compound & symmetry & method & predicted Eg [eV] \\
\hline
CaHf7S12 & Cmcm & ML-DFT-HSE06 & 0.0 \\
GaMn2Se8V2 & Imm2 & ML-DFT-HSE06 & 0.0 \\
Ge3SiTe6 & P1 & ML-DFT-HSE06 & 1.5 \\
Al5B2N4 & Cmce & ML-DFT-HSE06 & 0.0 \\
As3CdI2 & P-1 & ML-DFT-HSE06 & 1.6 \\
CdGaPS & Pca21 & ML-DFT-HSE06 & 2.4 \\
Ce2LaNp3Rb6S12 & Pm & ML-DFT-HSE06 & 2.0 \\
Na2Po3SeV2 & Pmc21 & ML-DFT-HSE06 & 0.8 \\
C9H14BrTaO & Cc & ML-DFT-HSE06 & 3.9 \\
Bi2O9Ti3 & P21 & ML-GW (G₀W₀@r²SCAN) & 3.9 \\
Mn2O12Sr6TiZr & P-3m1 & ML-DD-r²SCANH with spin-orbit coupling & 3.7 \\
Ca5Cu4S7 & P63/mmc & an ML model of an optimally tuned hybrid with spin-orbit coupling & 2.8 \\
CsRh3S5 & C2/m & ML-GW (G₀W₀@r²SCAN) & 0.9 \\
CeMoO4 & C2/c & ML-DFT-HSE06 & 1.0 \\
AlBaMnO6 & Pc & ML-DFT-HSE06 & 1.6 \\
C18H12F3NO3 & P-1 & ML-DFT-HSE06 & 3.4 \\
AcBaGdGeN4 & Cmcm & ML-DFT-HSE06 & 1.7 \\
As4O9Pb3 & R3 & ML-DFT-HSE06 & 3.9 \\
AgEu6F56Fe10Zn3 & Cm & ML-DFT-HSE06 & 2.4 \\
Mg6Cr6GeS14 & C2/c & ML-DFT-HSE06 & 0.7 \\
F6InLiSi & P312 & ML-G0W0 with spin-orbit coupling & 7.3 \\
Sr4AcIn3Te4Se5 & Pc & ML-G0W0 with spin-orbit coupling & 1.8 \\
H31C23N2ClO7 & P-1 & ML-DFT-HSE06 & 3.6 \\
Se2Y5 & C2/c & ML-DFT-HSE06 & 0.0 \\